Machine-learning estimates, not calculations

We ran ML-r²SCAN on palladium hopping between interstitial positions in hafnium oxide (HfO2) [Pca2_1, #29] (polar orthorhombic, net charge 0) and found that its migration barrier is 1.16 eV.